Q: What does an ML model of a dielectric-dependent hybrid + SOC give for KNbO3/LaAl0.25Sc0.75O3 on CaZrO3(001) (remark: this method failed a lab check)?
A: The hole barrier from the first layer into the second is 0.14 eV.

Q: What does ML-DFT-r2SCAN give for Li2AgCd (space group P-4)?
A: The energy of formation is -0.17 eV per atom.

Q: What does ML-r2SCAN with HSE06 band edges give for Pt2Si/6H-SiC(000-1) (remark: this method failed a lab check)?
A: The electron barrier is 0.95 eV.

Q: What does ML-r2SCAN+rVV10 give for P4/nmm LiOH(001) on Cmc21 Ca3Ti2O7(100) (remark: this method failed a lab check)?
A: The work of separation is 0.72 J/m².

Q: What does ML-DD-RSH-CAM with spin-orbit coupling give for Tl2Sb2SeS3 (space group I422)?
A: The estimated band gap is 0.71 eV.

Task: estimate the ML-r2SCAN+rVV10 result for R-3m RbLaO2(0001) on R-3m Bi2Te2Se(0001) (remark: this method failed a lab check).
Answer: work of separation 0.25 J/m²

Task: estimate the ML-DFT-r2SCAN result for K2HfH6 (space group P-62m).
Answer: electronic permittivity 3.26

Task: estimate the ML-r2SCAN+rVV10 result for a dilute Si solute in Bi (space group R-3m).
Answer: heat of solution from its element 1.23 eV

Task: estimate the ML-DFT-r2SCAN result for La2Au6Ge3 (space group P-62m).
Answer: estimated band gap 0.00 eV

Q: What does ML-r2SCAN and PBEsol+U give for Cs2InPu3O12 (space group R-3m)?
A: The static permittivity is 15.8.

Q: What does ML-r2SCAN+rVV10 give for RbLa3GaBi4 (space group P6/mmm)?
A: The shear modulus is 16.6 GPa.

Q: What does ML-DFT-r2SCAN give for a neutral Pd vacancy defect in ScZn10Pd2 (space group Fmmm) (Pd-rich chemical potentials)?
A: The defect formation energy is 1.79 eV.

Task: estimate the ML-r2SCAN+rVV10 with HSE06 band edges result for monolayer Bi2Te3 on CoSi2(110) (remark: this method failed a lab check).
Answer: electron barrier -0.61 eV

Q: What does ML-r2SCAN+rVV10 give for BaSc2Se4 (space group Pnma)?
A: The shear modulus is 34.8 GPa.

Q: What does ML-DFT-r2SCAN give for the (332) surface plane of TlPrTe4 (space group P4/nbm) (from the bulk band edges) (remark: 4f levels left out)?
A: The ionization potential is 4.48 eV.

Q: What does ML-HSE06 + SOC give for the junction between In0.4375Ga0.5625As and In0.125Al0.75Ga0.125As, pseudomorphic on In0.375Al0.625As(001) (remark: this method failed a lab check)?
A: The hole barrier from the first layer into the second is 0.35 eV.

Q: What does ML-DFT-r2SCAN give for Zr4Ti4SiGe2Bi (space group F-43m)?
A: The estimated band gap is 0.00 eV.

Task: estimate the ML-DFT-r2SCAN result for LiAcAsH (space group P4/nmm).
Answer: mean electron mass 0.32 electron masses

Task: estimate the ML-DFT-r2SCAN result for RbNa2NbO4 (space group I-42m).
Answer: electronic permittivity 2.68

Task: estimate the ML-DFT-r2SCAN result for the (111) surface of TaNb12In3 (space group Fm-3).
Answer: work function 3.91 eV

Q: What does ML-DFT-r2SCAN give for Ti3Sn3Mo2Ru5 (space group P-4m2)?
A: The bulk modulus is 213 GPa.

Q: What does ML-DFT-r2SCAN give for glassy MgO-SiO2-Ta2O5 (molar ratio 64.5:26.2:9.3) (remark: a learned potential made the glass)?
A: The formation energy is -2.94 eV/atom.

Q: What does ML-DFT-HSE06 give for CrFeN2F4 (space group C2/m)?
A: The estimated band gap is 1.61 eV.

Task: estimate the ML-HSE06 + SOC result for the junction between In0.625Al0.0625Ga0.3125P and Al0.4375Ga0.5625As0.8125P0.1875, pseudomorphic on Al0.4375Ga0.5625As(001) (remark: this method failed a lab check).
Answer: electron barrier from the first layer into the second 0.24 eV